# Properties predicted by machine learning for materials that may not exist

ML-r2SCAN predicts that Cs2Fe2F (112) (space group C2/m, No. 12) has a surface energy of 0.2 J/m2.

ML-r2SCAN gives Ca on ZnTe(001) an interface energy of -3.8 J/m².

ML-r²SCAN+rVV10 predicts that the NdTe (100)/ZrSi2 (010) interface (remark: this method failed a lab check) has a work of separation of 2.1 J/m².

ML-r²SCAN+rVV10 gives the HfB12 (110)/Y2O3 (110) interface (remark: this method failed a lab check) a work of separation of 2.5 J/m².

ML-r²SCAN+rVV10 with HSE06 band edges gives the Pb (100)/single-layer α-In2Se3 (tetrahedral In down) junction (remark: this method failed a lab check) an electron barrier of 0.2 eV.

ML-r2SCAN gives ordered Ti0.875Zr0.125N (space group P-43m, No. 215) a bulk modulus of 285 GPa.

ML-r²SCAN+rVV10 with HSE06 band edges gives GaAs (111)B/tetragonal HfO2 (001), fit 2 a valence offset (film less substrate) of 4.5 eV.

ML-r2SCAN predicts that MgLaPd6B (101) (space group P42/mmc, No. 131) has a work function of 3.9 eV.

ML-r2SCAN gives Li3TbGe2 (010) (space group C2/m, No. 12) a surface energy of 0.9 J/m2.

ML-r²SCAN with HSE06's shift predicts that amorphous B5Ag48Te47 (remark: a learned potential made the glass; this method failed a lab check) has a predicted Tauc gap of 0.9 eV.

ML-r2SCAN predicts that Cs2RbCuF6 (space group P-1) has a mean electron mass of 13 m_e.

ML-r²SCAN+rVV10 gives ZrPbSe3S (space group Cmc21, No. 36) (remark: without LO-TO splitting) a top optical phonon of 349 cm-1.